Output of a DFT surrogate

## Al2Eu3P4 [C2/c]
ML-r2SCAN results
plasma frequency: 0.28 eV

## Ni3GeS5 [P-3m1]
ML-r2SCAN+rVV10 results
bulk modulus: 74 GPa

## CaMg4Ga2 [P-62c]
ML-r2SCAN results
shear modulus: 26.4 GPa

## amorphous Si60Ge32B8 oxide
ML-r2SCAN+rVV10 results
remark: a learned potential made the glass
density: 2.66 g/cm³

## monolayer phosphorene in contact with platinum(110)
ML-r2SCAN+rVV10 results
unrelaxed work of separation: 3.75 J/m²

## interface between Zr5Pb3 and zinc oxide (10-10)
ML-r2SCAN results
interface energy: -2.43 J/m²

## amorphous B51Si33Ti16 oxide
ML-r2SCAN with HSE06's shift results
remark: a learned potential made the glass; this method failed a lab check
estimated Tauc gap: 4.98 eV

## glassy Zr50Si30Ti8Mo12
ML-r2SCAN results
remark: a learned potential made the glass; the modulus is about 15% above a fully relaxed glass's
Young's modulus: 129 GPa

## Sc4As2PS [P2/m], neutral arsenic-site vacancy, As-rich
ML-r2SCAN results
formation energy: 3.76 eV

## Sb5Te83S12 glass
ML-r2SCAN+rVV10 results
remark: a learned potential made the glass
Young's modulus: 19.1 GPa

## Y2Cd2O5 [Ima2]
ML-r2SCAN results
estimated band gap: 1.51 eV

## Ge37Sb9S32Te22 glass
an ML model of a learned potential results
density: 4.44 g/cm³

## MgSeTe4·H2Te [C2/c]
ML-r2SCAN results
hole mass: 0.56 m_e

## Ta2B on ZnO(10-10)
ML-r2SCAN with HSE06 band edges results
remark: this method failed a lab check
electron barrier: -0.15 eV

## RhNi47Ge16 [I4/mmm], Ge and Rh on each other's sites, charge: 0
ML-r2SCAN results
energy to exchange two nearby atoms: 0.50 eV

## Zn2La2BN3 [Imm2], Zn and B on each other's sites, charge: 0
ML-r2SCAN results
energy to exchange two nearby atoms: 1.78 eV

## scandium tantalate [Pnc2], substitutional niobium on the scandium site
ML-r2SCAN with HSE06 band edges results
remark: further charges may be stable
transition level above valence band (+1/0): 4.30 eV

## Nb3Ge5 [C2/c], Nb and Ge on each other's sites, charge: 0
ML-r2SCAN results
energy to exchange two nearby atoms: 3.19 eV

## GaZr4Pt3S2Se2 [Pm], (10-2) surface
ML-BEEF-vdW, on RPBE's structures results
adsorption energy of O by BEEF-vdW: -1.15 eV

## AgNbLi2Se4 [I-4]
ML-r2SCAN, with HSE06's ε∞ results
static dielectric constant: 6.9

## CuCo8La3 [R3m], Cu and La on each other's sites, charge: 0
ML-r2SCAN results
energy to exchange two nearby atoms: 0.58 eV

## Ca16Sr7GeBr48 [P31m]
ML-r2SCAN0 results
estimated band gap: 5.86 eV

## silver(100) (Fm-3m)/Hf5Al3N(10-10) (P63/mcm)
ML-r2SCAN+rVV10 results
remark: this method failed a lab check
work of separation: 2.62 J/m²

## V3SI4Br3 [P1]
ML-r2SCAN+U+rVV10 results
hole mass: 3.4 m_e

## Ge58Se38S4 glass
ML-r2SCAN+rVV10 results
remark: a learned potential made the glass
formation energy: -0.06 eV/atom

## V4Mn3Ni3O16 [C2221], at 300 K
ML-r2SCAN+U results
isotopically pure lattice thermal conductivity: 5.2 W/(m K)

## Zn2ZrHf [Fm-3m], (111) facet
ML-r2SCAN results
surface energy: 2.03 J/m²

## Rh(111) on TaN(110) (rock salt structure)
ML-r2SCAN+rVV10 results
remark: this method failed a lab check
work of separation: 4.85 J/m²

## magnesium orthosilicate (100) (olivine type) with a titanium nitride (001) overlayer
ML-r2SCAN+rVV10 with HSE06 band edges results
electron barrier: 2.12 eV

## Al0.125Ga0.875As0.25P0.75/In0.875Al0.125As0.9375P0.0625 heterojunction, pseudomorphic on AlSb(001)
ML-HSE06 + SOC results
remark: this method failed a lab check
electron barrier from the first layer into the second: -0.17 eV

## ZnSi2O5 [Cmcm]
ML-r2SCAN results
remark: without LO-TO splitting
highest zone-center phonon: 1105 cm⁻¹

## Fe10MgSc [Pmmm]
ML-r2SCAN results
plasma frequency: 4.17 eV